Q: What does ML-DFT-r2SCAN give for La2CoIn (space group P4/mmm)?
A: The mean interband ε″ (800–2500 nm) is 30.1.

Task: estimate the ML-DFT-r2SCAN result for PaPtGa2 (space group Cmcm).
Answer: mean interband ε″ (800–2500 nm) 33.7

Task: estimate the ML-DFT-r2SCAN result for Ru2HfB (space group P4/mmm).
Answer: mean interband ε″ (800–2500 nm) 15.0

Q: What does ML-DFT-r2SCAN give for MnGe2 (space group Pmm2)?
A: The mean interband ε″ (800–2500 nm) is 40.7.

Task: estimate the ML-DFT-r2SCAN result for Zr3AlP (space group Cmcm).
Answer: mean interband ε″ (800–2500 nm) 26.6

Q: What does ML-DFT-r2SCAN give for YCu2Ir5 (space group Immm)?
A: The mean interband ε″ (800–2500 nm) is 62.4.

Task: estimate the ML-DFT-r2SCAN result for Y14Sc3Ni4Au (space group F-43m).
Answer: mean interband ε″ (800–2500 nm) 36.8

Task: estimate the ML-DFT-r2SCAN result for YSr3In3 (space group F-43m).
Answer: mean interband ε″ (800–2500 nm) 32.8

Task: estimate the ML-DFT-r2SCAN result for V5CoIr4 (space group P4/mmm).
Answer: mean interband ε″ (800–2500 nm) 35.1

Task: estimate the ML-DFT-r2SCAN result for PdAsRuSi2 (space group I-4m2).
Answer: mean interband ε″ (800–2500 nm) 26.1

Q: What does ML-DFT-r2SCAN give for Sc2Al3Ge2B2 (space group P4/mbm)?
A: The mean interband ε″ (800–2500 nm) is 35.9.

Q: What does ML-DFT-r2SCAN give for LaSr8Al4 (space group I4/mmm)?
A: The mean interband ε″ (800–2500 nm) is 30.4.

Q: What does ML-DFT-r2SCAN give for Ca7In10 (space group R-3m)?
A: The mean interband ε″ (800–2500 nm) is 43.6.

Q: What does ML-DFT-r2SCAN give for HfMg3InIr3Pt8 (space group P-3m1)?
A: The mean interband ε″ (800–2500 nm) is 47.1.

Q: What does ML-DFT-r2SCAN give for La6C2AsSe3 (space group C2/m)?
A: The mean interband ε″ (800–2500 nm) is 2.1.

Task: estimate the ML-DFT-r2SCAN result for Sc6MnCrSb2Rh (space group P21/c).
Answer: mean interband ε″ (800–2500 nm) 29.1

Q: What does ML-DFT-r2SCAN give for Ir5In7 (space group Pc)?
A: The mean interband ε″ (800–2500 nm) is 37.7.

Task: estimate the ML-DFT-r2SCAN result for BaCaLa2Ir (space group P4/mmm).
Answer: mean interband ε″ (800–2500 nm) 28.8

Task: estimate the ML-DFT-r2SCAN result for Er3Zn4Ga6Si4B (space group Pm).
Answer: mean interband ε″ (800–2500 nm) 36.7

Task: estimate the ML-DFT-r2SCAN result for Zn2FeCu3Ni4Au12 (space group C2/m).
Answer: mean interband ε″ (800–2500 nm) 44.2

Task: estimate the ML-DFT-r2SCAN result for GdIrGa5 (space group P4/mmm).
Answer: mean interband ε″ (800–2500 nm) 31.7

Q: What does ML-DFT-r2SCAN give for Mn5Ga2Ge2 (space group P-3m1)?
A: The mean interband ε″ (800–2500 nm) is 35.4.

Task: estimate the ML-DFT-r2SCAN result for CdIn2Ge (space group P213).
Answer: mean interband ε″ (800–2500 nm) 82.5

Task: estimate the ML-DFT-r2SCAN result for Pd6MoZn5 (space group Cmmm).
Answer: mean interband ε″ (800–2500 nm) 46.3

Task: estimate the ML-r²SCAN+rVV10 result for La2PI2 (space group P-3m1).
Answer: mean interband ε″ (800–2500 nm) 1.9

Task: estimate the ML-DFT-r2SCAN result for Cu6Ni (space group Immm).
Answer: mean interband ε″ (800–2500 nm) 25.2

Task: estimate the ML-DFT-r2SCAN result for W2Zn5Pt5 (space group C2/m).
Answer: mean interband ε″ (800–2500 nm) 44.8

Q: What does ML-DFT-r2SCAN give for Pr2Al6CuMo6Pt (space group P3m1)?
A: The mean interband ε″ (800–2500 nm) is 42.9.

Q: What does ML-DFT-r2SCAN give for Mg3Ag3Ga (space group R-3m)?
A: The mean interband ε″ (800–2500 nm) is 41.9.

Task: estimate the ML-DFT-r2SCAN result for YMgSiGa (space group F-43m).
Answer: mean interband ε″ (800–2500 nm) 31.1

Task: estimate the ML-DFT-r2SCAN result for SrCd2Ge2 (space group I4/mmm).
Answer: mean interband ε″ (800–2500 nm) 16.0

Task: estimate the ML-DFT-r2SCAN result for WZrNi (space group Pnma).
Answer: mean interband ε″ (800–2500 nm) 49.8